Machine-learning estimates, not calculations

crystal	space group	case	functional	remark	result
4H-SiC	-	($\mathrm{N_{Si}}$ + $\mathrm{P_{C}}$) complex	ML-predicted HSE06	-	binding energy (isolated defects minus complex) for $\mathrm{N_{Si}}$ (q = 0) + $\mathrm{P_{C}}$ (q = +1) -> ($\mathrm{N_{Si}}$–$\mathrm{P_{C}}$) (q = +1) 1.3 eV
monoclinic HfO$_2$	-	($\mathrm{Zr_{Hf}}$ + $\mathrm{K_{i}}$) complex	ML-estimated HSE06	-	binding energy (isolated defects minus complex) for neutral defects 0.36 eV
ZnS	F-43m	La migration by the interstitial mechanism, zinc-blende, charge +3	surrogate r²SCAN	-	migration barrier 1.29 eV
AlN	-	($\mathrm{Ge_{Al}}$ + $\mathrm{O_{i}}$) complex	surrogate HSE06	-	binding energy (isolated defects minus complex) for $\mathrm{Ge_{Al}}$ (q = +1) + $\mathrm{O_{i}}$ (q = -2) -> ($\mathrm{Ge_{Al}}$–$\mathrm{O_{i}}$) (q = -1) 1.12 eV
rutile TiO$_2$	-	($\mathrm{Si_{O}}$ + $\mathrm{H_{i}}$) complex	surrogate HSE06	-	binding energy (isolated defects minus complex) for $\mathrm{Si_{O}}$ (q = 0) + $\mathrm{H_{i}}$ (q = +1) -> ($\mathrm{Si_{O}}$–$\mathrm{H_{i}}$) (q = +1) 0.54 eV
HfSiO4	I41/amd	P migration by the interstitial mechanism, zircon-type, charge +1	surrogate r²SCAN	-	migration barrier 1.08 eV
WSe$_2$	P6$_3$/mmc, #194	diffusion of interstitial Fe, bulk 2H, +2 charge state	ML-estimated r²SCAN	-	migration barrier 1 eV
GaN	-	($\mathrm{Li_{Ga}}$ + $\mathrm{Y_{Ga}}$) complex	estimated HSE06	-	binding energy (isolated defects minus complex) for $\mathrm{Li_{Ga}}$ (q = +1) + $\mathrm{Y_{Ga}}$ (q = 0) -> ($\mathrm{Li_{Ga}}$–$\mathrm{Y_{Ga}}$) (q = +1) 0.41 eV
MgO	-	($\mathrm{Ge_{Mg}}$ + $\mathrm{V_{Mg}}$) complex	ML-HSE06	-	binding energy (isolated defects minus complex) for $\mathrm{Ge_{Mg}}$ (q = +2) + $\mathrm{V_{Mg}}$ (q = -1) -> ($\mathrm{Ge_{Mg}}$–$\mathrm{V_{Mg}}$) (q = +1) 1.39 eV
alpha-Al2O3	R-3c	B on Al's site next to P on Al's site	ML-estimated HSE06	shallow levels aren't counted	transition level (4-/6-) above E$_v$ 7.87 eV
InP	-	vacancy-mediated Ni diffusion on the In sublattice, -2 charge state	surrogate r²SCAN	-	migration barrier 2.08 eV
InGaZnO$_4$	P2/m, #10	($\mathrm{Sn_{Zn}}$ + $\mathrm{Co_{i}}$) complex, alloy in an ordered configuration	ML-HSE06	shallow levels aren't counted	transition level (3+/+) above E$_v$ 2.62 eV
diamond cubic Si	Fd-3m	C on Si's site next to Cu on Si's site	surrogate HSE06	-	binding energy (isolated defects minus complex) for neutral defects 0.49 eV
monoclinic Ga$_2$O$_3$	-	($\mathrm{Mn_{Ga}}$ + $\mathrm{Ni_{i}}$) complex	ML-predicted HSE06	-	binding energy (isolated defects minus complex) for $\mathrm{Mn_{Ga}}$ (q = -1) + $\mathrm{Ni_{i}}$ (q = 0) -> ($\mathrm{Mn_{Ga}}$–$\mathrm{Ni_{i}}$) (q = -1) 0.36 eV
cuprite (Cu$_2$O)	-	($\mathrm{F_{O}}$ + $\mathrm{Cl_{i}}$) complex	ML-predicted HSE06	shallow levels aren't counted	acceptor level (0/-) above E$_v$ 1.63 eV
ZnO	-	($\mathrm{Be_{Zn}}$ + $\mathrm{V_{Zn}}$) complex	surrogate HSE06	shallow levels aren't counted	donor level (+/0) above E$_v$ 0.35 eV
C	Fd$\bar{3}$m, #227	vacancy-mediated Be diffusion on the C sublattice, diamond-cubic, -2 charge state	surrogate r²SCAN	-	migration barrier 4.79 eV
tetragonal GeO$_2$	-	($\mathrm{K_{Ge}}$ + $\mathrm{Mg_{Ge}}$) complex	ML-HSE06	shallow levels aren't counted	triple acceptor level (2-/3-) above E$_v$ 1.95 eV
GaSb	F-43m	Se migration by the interstitial mechanism, zinc-blende, charge 0	ML-predicted r²SCAN	-	migration barrier 0.81 eV
CuAu-I ordered InGaAs$_2$	-	Sn-on-Ga substitution complexed with a vanadium interstitial, alloy in an ordered configuration	ML-predicted HSE06	-	binding energy (isolated defects minus complex) for $\mathrm{Sn_{Ga}}$ (q = +1) + $\mathrm{vanadium_{i}}$ (q = +1) + e⁻ -> ($\mathrm{Sn_{Ga}}$–$\mathrm{vanadium_{i}}$) (q = +1) -0.11 eV
ZnTe	-	($\mathrm{N_{Te}}$ + $\mathrm{Mn_{i}}$) complex	surrogate HSE06	-	binding energy (isolated defects minus complex) for neutral defects 2.51 eV
ZnSe	-	vacancy-mediated Fe diffusion on the Zn sublattice, -2 charge state	ML-r²SCAN	-	migration barrier 1.34 eV
HfZrO$_4$	Pc, #7	($\mathrm{La_{Zr}}$ + $\mathrm{Si_{Zr}}$) complex, alloy in an ordered configuration	ML-predicted HSE06	shallow levels aren't counted	donor level (+/0) below E$_c$ 4.87 eV
CaF$_2$	Fm$\bar{3}$m, #225	vacancy-mediated Zr diffusion on the Ca sublattice, fluorite-type, neutral	surrogate r²SCAN	-	migration barrier 2.86 eV